Estimated by a model fitted to DFT

{"formula": "I4/mmm In(101) on P63/mmc MgMoN2(10-12)", "xc": "ML-predicted r²SCAN+rVV10", "remark": "this method failed a lab check: work of separation", "work of separation [J/m²]": 1.28}